## Ca7NbSi4O17F (Pc, no. 7)
ML-DFT-r2SCAN results
ΔH_f: -3.3 eV/atom

## Se-S-Ga-Si glass (20 at.% S, 18 at.% Ga and 7 at.% Si, balance Se)
ML-r2SCAN+D3 results
remark: a learned potential made the glass
estimated gap without tail states: 1.5 eV

## La2Au2Na3Ga (Cm)
ML-DFT-r2SCAN results
bulk modulus: 33 GPa

## CaGe2B2O8 (P-1, no. 2)
ML-r2SCAN+rVV10 results
CBM effective mass: 0.6 mₑ

## Na4WO5 (C2/m, no. 12)
ML-DFT-HSE06 results
high-frequency dielectric constant: 3.0

## AsTeSe (P1, no. 1)
ML-r2SCAN and HSE06 results
static ε_r: 18

## MgTi7Zn8Rh8 (P4/mmm)
ML-DFT-r2SCAN results
ΔH_f: -0.6 eV/atom

## BePd in contact with 6H-SiC (000-1)
ML-r2SCAN with HSE06 band edges results
remark: this method failed a lab check
n-SBH: 1.1 eV

## Li2MgSiO4 (Pmn21), (010) surface
ML-DFT-r2SCAN results
IP: 6.2 eV

## SnBrCl (Pnma, no. 62), (100) surface, from the bulk band edges
ML-DFT-HSE06 results
IP: 6.6 eV

## GaAs0.9375Sb0.0625/Hg0.5625Zn0.4375S0.9375Te0.0625 interface, pseudomorphic on GaAs(001)
ML-HSE06 with spin–orbit coupling results
remark: this method failed a lab check
conduction-band offset (Hg0.5625Zn0.4375S0.9375Te0.0625 minus GaAs0.9375Sb0.0625): -0.8 eV

## K4RuO5 (C2, no. 5)
ML-DFT-r2SCAN results
CBM effective mass: 20 mₑ